Properties predicted by machine learning for known or invented materials:

[ML-r2SCAN shifted to the HSE06 gap] Cd1 Li1 Pa1 S4 [Imma]: estimated optical absorption onset relative to E_g = 0.257 eV
[ML-r2SCAN] In1 Pt1 Rh1 Zr1 [I-4m2]: ν = 0.338
[ML-r2SCAN] Au4 Ba26 Mo12 Nb3 Ta15 [Cmmm]: ε_2 at 5 eV excluding the intraband (Drude) term = 4.41
[ML-r2SCAN] Al2 Ba1 Sn4 [Immm]: ħω_p (max) = 6.57 eV